formula  space group  case  theory  result
La7Mo8O24  I-42m  (310) facet, from the bulk band edges  ML-HSE06  ionization potential 3.94 eV
Y6PtTe5  C2/m  (100) surface  ML-r2SCAN+rVV10  work function 3.37 eV